compound & space group & case & method & remark & result \\
\hline
Sr3SiO(100) with a FeNi(101) overlayer & - & - & ML-r2SCAN+rVV10 with HSE06 band edges & this method failed a lab check & electron barrier height 0.73 eV \\
(011) Na6VAsO8 surface & F222 & from the bulk band edges & ML-HSE06 hybrid DFT & - & valence band maximum below the vacuum level 5.78 eV \\
Hf3Zr3MoWN12 & Ia-3 & - & ML-r2SCAN meta-GGA & - & formation enthalpy -1.37 eV atom⁻¹ \\
Ge3N4 & Pmn21 & - & ML-r2SCAN meta-GGA & without LO-TO splitting & maximum zone-center phonon frequency (no LO-TO splitting) 915 cm^-1 \\
S in Pt at 800 K & - & - & ML-r2SCAN meta-GGA & - & free energy of solute segregation to grain boundaries -1.16 eV \\
a-Al2O3–crystalline CuWN2 interface, with 2 interfacial O atoms per nm² & - & - & ML-r2SCAN meta-GGA & a learned potential made the glass; this method failed a lab check & effective gate work function φm,eff 4.64 eV \\
Gd7Y6Bi8O18 & P21 & - & ML-r2SCAN meta-GGA & without LO-TO splitting & maximum zone-center phonon frequency (no LO-TO splitting) 625 cm^-1 \\
Cs4Rb10Au2Br11Cl & Cm & - & ML-r2SCAN+rVV10 & - & predicted energy gap 3.88 eV \\